- orthorhombic CdHg4Te4S (Imm2): ML-r²SCAN+rVV10 elastic stiffness constant C11 71 GPa